# Output of a DFT surrogate for possibly hypothetical materials

Compound & Space group & Case & Theory & Result \\
\hline
MnOCl & C2/m & at 300 K & ML-r2SCAN+U & isotopically pure lattice thermal conductivity 11.7 W/(m K) \\
WHgZn3SrO8(01-1) slab & P-1 & - & ML-DFT (r2SCAN) & surface energy 0.61 J/m² \\